Machine-learning estimates, not calculations

{"compound": "baddeleyite-type HfO2", "system": "boron–calcium complex (B_{Hf}–Ca_{Hf})", "method": "surrogate HSE06", "complex binding energy ((B_{Hf}-Ca_{Hf})^{-} from B_{Hf}^{-} + Ca_{Hf}^{0}, isolated defects minus complex) [eV]": 1.63}